Machine-learning estimates, not calculations

Crystal, Space group, Case, Theory, Remark, Result
h-boron nitride, #194, nickel-chlorine pair (Niᵢ–Clᵢ), estimated HSE, shallow levels aren't counted, transition level above valence band (0/-1) 3.8 eV
wurtzite GaN, P63mc, Be on Ga's site next to Na on Ga's site, ML-HSE, shallow levels aren't counted, transition level above valence band (0/-1) 0.95 eV
monoclinic ZrO2, P21/c, As on Zr's site next to interstitial N, surrogate HSE, -, binding energy (positive if they attract) (As_Zr(-3) + N_i(-2) → As_Zr–N_i(-5)) -0.65 eV
AlN (aluminum nitride), -, scandium-magnesium pair (Sc_Al–Mg_Al), ML-estimated HSE, -, binding energy (positive if they attract) (Mg_Al(0) + Sc_Al(0) → Mg_Al–Sc_Al(0)) 0.04 eV